Task: estimate the ML-r2SCAN+rVV10 result for PbFCl-type LaSF(001) deposited on tetragonal InGaP2(001) [zincblende (100)] (remark: this method failed a lab check).
Answer: W_sep 0.86 J/m^2

Task: estimate the ML-r2SCAN+rVV10 result for rhombohedral RbTmO2(10-11) deposited on rhombohedral Ga2O3(0001) (remark: this method failed a lab check).
Answer: W_sep 1.46 J/m^2

Q: What does ML-r2SCAN+rVV10 give for tetragonal PrOI(001) deposited on orthorhombic SrCaSi(100) (remark: this method failed a lab check)?
A: The W_sep is 0.26 J/m^2.

Task: estimate the ML-r2SCAN+rVV10 result for Pnma GeS(100) on Pnma BaSi2O5(100) (remark: this method failed a lab check).
Answer: W_sep 0.28 J/m^2

Task: estimate the ML-r2SCAN+rVV10 result for rhombohedral PdCoO2(0001) deposited on cubic ZnSe(110) (remark: this method failed a lab check).
Answer: W_sep 2.39 J/m^2

Q: What does ML-r2SCAN+rVV10 give for rock-salt ThP(100) deposited on perovskite CaSnO3(001) (remark: this method failed a lab check)?
A: The W_sep is 2.48 J/m^2.

Task: estimate the ML-r2SCAN+rVV10 result for hexagonal MgTe(10-10) deposited on cubic MgAl2O4(100) (remark: this method failed a lab check).
Answer: W_sep 1.44 J/m^2

Task: estimate the ML-r2SCAN+rVV10 result for I41/amd NbBO4(100) on I4/mcm SrS2(112) (remark: this method failed a lab check).
Answer: W_sep 1.01 J/m^2